Q: What does ML-r2SCAN meta-GGA give for cubic Cd4Ga6O12Te (space group I-43m)?
A: The estimated derivative of the band gap with respect to ln V is -4.31 eV.